## CuCr₂F₁₂(001) surface (space group P1̄)
ML-r2SCAN+rVV10 results
ionization potential (IP): 9.03 eV

## Mn₃Al₂Ga₄O₁₂(210) surface (space group P4₁22)
ML-r2SCAN+U results
ionization potential (IP): 5.00 eV